ML estimates (not simulated directly)

Calculations on the In0.5625Al0.1875Ga0.25As/InP heterojunction, pseudomorphic on In0.5Ga0.5As(001) with ML-HSE06 + spin-orbit coupling (remark: this method failed a lab check) yield a conduction band step from In0.5625Al0.1875Ga0.25As to InP of 0.1 eV.

With an ML model of the study of a defect (r2SCAN, against HSE06's band edges, with one trapped carrier's self-interaction removed), we obtain for interstitial Sc in Ca3Ga4O9 in Cmm2, No. 35 (remark: further charges may be stable) a formation energy of the defect with the Fermi level at mid-gap, under growth conditions that favour it of -0.3 eV.

Calculations on Ca3Ru2Ge7 in Cmmm, No. 65 with ML-DFT-r2SCAN yield a formation energy from the elements of -0.4 eV per atom.

Calculations on Ag on the Si site in SiP2O7 in P63/m, No. 176 (growth conditions most conducive to defect formation) with ML-r2SCAN with HSE06 band edges (remark: further charges may be stable) yield a formation energy with the Fermi level at midgap of 2.4 eV.

With ML-r2SCAN with HSE06 band edges, we obtain for P on the As site in icosahedral boron arsenide (B6As) (growth conditions most conducive to defect formation) (remark: further charges may be stable) a formation energy with the Fermi level at midgap of 0.0 eV.

With ML-DFT-HSE06, we obtain for FeScCr2O8 in Imm2, No. 44 an estimated electronic band gap of 1.6 eV.

Calculations on the Ru3Pt/a-HfO2 interface with ML-DFT-r2SCAN (remark: a learned potential made the glass) yield a work per unit area to separate the interface without relaxation of 1.9 J/m².

Calculations on the AlGaAs (Al fraction 0.125)/InGaP (In fraction 0.0625) heterojunction, pseudomorphic on GaAs(001) with ML-HSE06 + spin-orbit coupling (remark: this method failed a lab check) yield a valence band step from In0.0625Ga0.9375P to Al0.125Ga0.875As of 0.2 eV.